Surrogate-model predictions

ML-estimated r²SCAN+rVV10 gives I4/m Ga2Te5(101) covered by Cmcm TaB(010) (remark: this method failed a lab check: work of separation) a work per unit area to separate the interface into two free surfaces of 3.24 J/m².

ML-estimated r²SCAN+rVV10 gives P63mc ZnO(0001)B covered by P-3m1 Ta2C(0001) (remark: this method failed a lab check: work of separation) a work per unit area to separate the interface into two free surfaces of 4.11 J/m².

ML-estimated r²SCAN+rVV10 predicts that R-3c GaF3(01-12) covered by Cmc21 Si2N2O(110) has a work per unit area to separate the interface into two free surfaces of 1.73 J/m².

ML-estimated r²SCAN+rVV10 predicts that C2/m NbSb2(10-1) on P4/mmm FeNi(100) has a work per unit area to separate the interface into two free surfaces of 2.39 J/m².

ML-estimated r²SCAN+rVV10 predicts that Pmmm KAuO2(010) covered by I-4 ZnGa2Te4(100) has a work per unit area to separate the interface into two free surfaces of 0.26 J/m².

ML-estimated r²SCAN+rVV10 predicts that Fm-3m ErSb(100) on Fd-3m ScNi2(111) has a work per unit area to separate the interface into two free surfaces of 2.37 J/m².

ML-estimated r²SCAN+rVV10 predicts that Cmcm YGe3(001) covered by I41md TaAs(001) has a work per unit area to separate the interface into two free surfaces of 3.34 J/m².

ML-estimated r²SCAN+rVV10 predicts that Pm-3m BaSnO3(100) covered by Pm-3m SrHg(100) (remark: this method failed a lab check: work of separation) has a work per unit area to separate the interface into two free surfaces of 3.24 J/m².

ML-estimated r²SCAN+rVV10 predicts that P-43m Cu3VSe4(110) covered by Fm-3m Ir2P(110) (remark: this method failed a lab check: work of separation) has a work per unit area to separate the interface into two free surfaces of 1.43 J/m².

ML-estimated r²SCAN+rVV10 gives the Al(001)/B-terminated NbB2(0001) interface (remark: this method has passed no lab check, and failed one on pairs that react) a reversible work per unit area to separate the interface into two free surfaces of 2.75 J/m².

ML-estimated r²SCAN+rVV10 predicts that Fm-3m KI(100) covered by F-43m BN(110) has a work per unit area to separate the interface into two free surfaces of 0.31 J/m².

ML-estimated r²SCAN+rVV10 predicts that P-6m2 ZrTe(10-10) covered by Fd-3m LuIr2(111) has a work per unit area to separate the interface into two free surfaces of 1.7 J/m².

ML-estimated r²SCAN+rVV10 gives P-4m2 AlInAs2(100) [zincblende (110)] covered by R-3m Ba2PCl(10-14) a work per unit area to separate the interface into two free surfaces of 0.79 J/m².

ML-estimated r²SCAN+rVV10 predicts that P63/mmc Lu(0001) covered by Fm-3m Rh(100) has a work per unit area to separate the interface into two free surfaces of 5.25 J/m².

ML-estimated r²SCAN+rVV10 predicts that Cmc21 Bi2SiO5(100) covered by Im-3m Nb(110) (remark: this method failed a lab check: work of separation) has a work per unit area to separate the interface into two free surfaces of 3.84 J/m².

ML-estimated r²SCAN+rVV10 predicts that C2/c BiO2(100) covered by Cmcm ScGe2(010) (remark: this method failed a lab check: work of separation) has a work per unit area to separate the interface into two free surfaces of 4.6 J/m².

ML-estimated r²SCAN+rVV10 gives I-4 ZnGa2S4(100) covered by P4/nmm ZrSiSe(001) (remark: this method failed a lab check: work of separation) a work per unit area to separate the interface into two free surfaces of 0.26 J/m².

ML-estimated r²SCAN+rVV10 predicts that F-43m CdS(110) covered by Cmcm ZrGe2(010) (remark: this method failed a lab check: work of separation) has a work per unit area to separate the interface into two free surfaces of 1.25 J/m².

ML-estimated r²SCAN+rVV10 predicts that Fm-3m Mg2Si(110) covered by P63/mmc Mo2GaC(10-10) (remark: this method failed a lab check: work of separation) has a work per unit area to separate the interface into two free surfaces of 1.82 J/m².

ML-estimated r²SCAN+rVV10 predicts that I41/amd LuPO4(100) covered by P63/mmc TaS2(0001) (remark: this method failed a lab check: work of separation) has a work per unit area to separate the interface into two free surfaces of 0.34 J/m².

ML-estimated r²SCAN+rVV10 gives La(111) on AlN(10−10) (wurtzite structure) (remark: this method failed its lab check) a reversible work per unit area to separate the interface into two free surfaces of 2.37 J/m².

ML-estimated r²SCAN+rVV10 gives R-3m RbErS2(0001) covered by P63/mcm Sc5Si3(0001) (remark: this method failed a lab check: work of separation) a work per unit area to separate the interface into two free surfaces of 1.12 J/m².

ML-estimated r²SCAN+rVV10 gives P-43m Cu3TaS4(100) covered by Fd-3m YIr2(100) (remark: this method failed a lab check: work of separation) a work per unit area to separate the interface into two free surfaces of 2.26 J/m².

ML-estimated r²SCAN+rVV10 predicts that Fd-3m Ti2C(110) covered by Pm-3m HfRu(110) has a work per unit area to separate the interface into two free surfaces of 3.68 J/m².

ML-estimated r²SCAN+rVV10 gives Pm-3m AuZn(110) covered by Fd-3m YPt2(100) a work per unit area to separate the interface into two free surfaces of 2.9 J/m².

ML-estimated r²SCAN+rVV10 predicts that Pnma SrRuO3(010) on R-3m NaTmS2(10-14) (remark: this method failed a lab check: work of separation) has a work per unit area to separate the interface into two free surfaces of 2.05 J/m².

ML-estimated r²SCAN+rVV10 gives C2/m Gd3BiO3(100) covered by P63/mmc PtSn(10-10) (remark: this method failed a lab check: work of separation) a work per unit area to separate the interface into two free surfaces of 1.18 J/m².

ML-estimated r²SCAN+rVV10 gives Fm-3m ScS(100) covered by Fm-3m LaH2(111) a work per unit area to separate the interface into two free surfaces of 0.87 J/m².

ML-estimated r²SCAN+rVV10 gives Cmcm HfGe2(010) covered by Fm-3m YB12(100) a work per unit area to separate the interface into two free surfaces of 3.39 J/m².

ML-estimated r²SCAN+rVV10 gives I4/mcm Hf2Ge(101) covered by P63/mmc Pt2B(0001) a work per unit area to separate the interface into two free surfaces of 3.97 J/m².

ML-estimated r²SCAN+rVV10 predicts that R-3m KLaO2(10-14) covered by Pmn21 Cu2MgSiS4(010) has a work per unit area to separate the interface into two free surfaces of 0.45 J/m².

ML-estimated r²SCAN+rVV10 gives Fm-3m Al(100) on I41/amd ThCl4(101) (remark: this method failed a lab check: work of separation) a work per unit area to separate the interface into two free surfaces of 0.21 J/m².